{"formula": "Ni59Ga22Cu19 metallic glass", "xc": "ML-r²SCAN", "remark": "a learned potential made the glass", "formation energy [eV atom⁻¹]": -0.1}
{"formula": "rubidium barium orthophosphate (RbBaPO4)", "sg": "Pnma, No. 62", "xc": "ML-HSE06", "estimated E_g [eV]": 6.9}
{"formula": "lanthanum scandium oxide (LaScO3)", "sg": "Pnma, No. 62", "case": "Mg on the La site", "xc": "ML-r2SCAN with HSE06 band edges", "remark": "further charges may be stable", "acceptor level (-/0) above E_v [eV]": 0.8}
{"formula": "a-La0.77Si0.23O0.893N0.481", "xc": "ML-r²SCAN", "remark": "a learned potential made the glass", "formation energy [eV atom⁻¹]": -2.6}
{"formula": "BiInF4", "sg": "C2/c", "xc": "ML-r²SCAN", "bulk modulus [GPa]": 31}
{"formula": "Ba2 Ca2 O7", "sg": "Fd-3m, No. 227", "xc": "ML-r²SCAN", "G [GPa]": 42}
{"formula": "amorphous Ga54Y46 oxide", "xc": "ML-r2SCAN+rVV10", "remark": "a learned potential made the glass", "dens. [g/cm^3]": 5.2}
{"formula": "amorphous In38Sn37Sb25 oxide", "xc": "ML-r2SCAN+rVV10", "remark": "a learned potential made the glass", "Young's modulus of elasticity [GPa]": 113}
{"formula": "Co54B15Fe31 metallic glass", "xc": "ML-r²SCAN", "remark": "a learned potential made the glass", "dens. [g/cm^3]": 8.1}
{"formula": "NiGe(001) [Pnma]/CuAu(101) [P4/mmm]", "xc": "ML-r2SCAN+rVV10", "remark": "this method failed a lab check", "ideal work of separation (W_sep) [J m-2]": 2.3}
{"formula": "Ge1 N1 Sr3", "sg": "Pm-3m, No. 221", "xc": "ML-r²SCAN", "bulk resistivity at room temperature [micro-ohm cm]": 84}
{"formula": "Cu2CdSiTe2S2", "sg": "C2/m", "case": "P on Si's site", "xc": "ML-r2SCAN with HSE06 band edges", "remark": "further charges may be stable", "acceptor level (-/0) above E_v [eV]": 1.0}
{"formula": "Gd/GaN(0001) stack", "xc": "ML-r²SCAN", "areal energy density of the interface [J m-2]": -3.0}
{"formula": "amorphous Sb27Se42Te31", "xc": "ML-r2SCAN+rVV10", "remark": "a learned potential made the glass", "dens. [g/cm^3]": 5.4}
{"formula": "Ti5TaC4", "sg": "C2/m", "case": "neutral Ta vacancy, Ta-rich", "xc": "ML-r²SCAN", "ΔE_f [eV]": 5.3}
{"formula": "C8H8ClNO", "sg": "Cc", "xc": "ML-r2SCAN+rVV10", "estimated E_g [eV]": 3.3}